About these data: all values are estimated by a machine-learned model of the named method and are neither calculated nor measured. Some random noise has been added.

Next is the S interstitial bound to a vacancy decorated with three Sn on adjacent substitutional sites in Ge (Fd-3m) (remark: all defects neutral), where estimated HSE06 puts the interstitial-to-cluster binding energy at about 3.0 eV.
For the interfacial segregation energy (energy at the preferred interface site, taking the semiconductor interior as zero) for the amorphous HfO1.22N0.52/SiGe(001) interface with the S_i defect (remark: an idealized interface; a learned potential made the glass), the estimated r2SCAN value is -1.5 eV.
Our estimated HSE06 estimate of the complex binding energy (sum of the two neutral formation energies minus that of the neutral pair) for a pair of adjacent defects in Ge comprising a single Te atom replacing Ge and a single Hf atom replacing Ge is about 1.1 eV.
For a cluster of three Be and one P substituted next to a vacancy in Ge, we find the estimated HSE06 overall cluster binding energy (all species neutral, positive when more stable than the fully separated parts) to be 3.5 eV.
In the estimated r2SCAN description of Sc(0001) bonded to ζ-Fe2N-type W2C(111) with 3.4e14 atoms/cm² of H in between (remark: not checked against measurements), the relaxed work of separation (cost per unit area of detaching the film, with the impurity on the more favourable face) is 3.5 J/m2.
We consider O on a host lattice site with an extra Zr atom between lattice sites as its nearest neighbour in silicon, for which the estimated HSE06 pair binding strength (energy by which the neutral pair lies below its separate neutral constituents) is 2.6 eV.
The table lists the estimated r2SCAN solute segregation energy (energy with the dopant at its preferred interface site less that with it in the semiconductor) for substitutional Mg at the interface of Lu3Si5 on Ge(001) (remark: an idealized interface) as -2.18 eV.
With the estimated HSE06 functional, the neutral complex binding energy for the nearest-neighbour pair of substitutional Ag on the Ga site and the P monovacancy in GaP works out to about 3.2 eV.
For vanadium at an interstitial site at the Ge(001) face beneath a layer of Hf2Si (CuAl2 type) (remark: an idealized interface), the segregation energy (energy change on moving the dopant from inside the semiconductor to its most stable interface site) expected from estimated r2SCAN is -3.1 eV.
Applied to one Cu atom in an interstitial position at the boundary between Si(110) and a film of Pt (remark: an idealized interface), estimated r2SCAN gives the bulk-to-interface segregation energy as -1.6 eV.
For the binding energy (cost of moving the two defects far apart, all species neutral) for hexagonal La2O3 containing a single Zr atom replacing La and a vacancy on the O sublattice as nearest neighbours, the estimated HSE06 value is 0.55 eV.
Going by estimated HSE06, the pair binding energy for a pair of adjacent defects in SiGe (F-43m) comprising the N interstitial and a single Nb atom replacing Ge (remark: all defects neutral) should be 2.69 eV.
Estimated r2SCAN puts the best-site segregation energy for substitutional Sn on the Si site at an interface site in the Pd3Pb/SiGe(001) stack (remark: an idealized interface) at about -0.6 eV.
The binding energy obtained with estimated HSE06 for substitutional O on the Ge site as a nearest neighbour of one Na atom in place of a host Ge atom in germanium (remark: all defects neutral) is 2.81 eV.
The estimated r2SCAN functional places the relaxed separation work (lower of the values for leaving the impurity on the film or on the substrate) for Ir(111) on RuB2(110) (ruthenium diboride structure) with B at a dose of 1.4e15 cm^-2 trapped beneath the film (remark: not checked against measurements) at 3.2 J/m2.
The short answer is that the estimated HSE06 defect-pair binding energy (all species neutral, positive for attraction) for substitutional Si on the O site immediately neighbouring an extra Cl atom between lattice sites in ZnO is about 3.7 eV.
Estimated r2SCAN puts the segregation energy (negative when the best interface site is more stable than a site inside the semiconductor) for Te on a host lattice site sitting between the GdSi (FeB type) film and the Ge(001) surface (remark: an idealized interface) at about -4.0 eV.
Density functional theory with estimated HSE06 puts the binding energy (drop in energy from two distant neutral defects to one neutral pair) for LaAlO3 with the Mn_La substitutional defect sitting right next to Mn occupying one Al site at 1.4 eV.
